Values estimated by a neural network for materials that may not exist.

Crystal	Space group	Theory	Predicted band gap [eV]
FeCoSeS2	C2/c, No. 15	ML-r²SCAN+rVV10	0.0
Ca3YNi2O6	P21/c	ML-r²SCAN+rVV10	0.5